Ba2GeO3 [Pnma] was studied in ML-r2SCAN, where its electron effective mass equals 1.12 m_e.

Within ML-r2SCANh, Rb2UWSb2O12 [C2/m] is found to have a static dielectric constant of 14.4.

Within ML-r2SCAN+D3, amorphous Ga9Si29Te19Se43 (at.%) (remark: a learned potential made the glass) is found to have a formation energy of -0.30 eV/atom.

Within ML-r2SCAN, an amorphous SiO2/HfO2 gate stack with 75% La–25% Gd oxide dipole layer (remark: a learned potential made the glass; this method failed a lab check; the HfO2 is largely crystalline) is found to have a threshold shift of -0.608 V.

Within ML-r2SCAN+rVV10, WS4 [Pc] is found to have a bulk modulus of 26.5 GPa.

Within ML-HSE06, Sc2HfO5 (130) [Cmcm] (from the bulk band edges) is found to have an ionization potential of 7.17 eV.

Within ML-HSE06 + SOC, Si1−xGex (x = 0.28125)/Si1−xGex (x = 0.65625), pseudomorphic on GaAs(110) (remark: this method failed a lab check) is found to have an electron barrier from the first layer into the second of 0.24 eV.

Within ML-r2SCAN+rVV10 with HSE06 band edges, pseudobrookite-structured Ta3N5(110) covered by Au(001) is found to have an electron barrier of 0.60 eV.

Within ML-r2SCAN, ScCo on 6H-SiC(0001) is found to have an interface energy of 1.53 J/m².

Si3As2O9 (100) [I-43m] (from the bulk band edges) was studied in ML-r2SCAN, where its ionization potential equals 8.04 eV.

Mn2Re (11-20) [P-3m1] was studied in ML-r2SCAN, where its surface energy equals 2.41 J/m2.

Within ML-HSE06, NiMn3Sb2(PO4)6 [C2] is found to have an estimated band gap of 1.48 eV.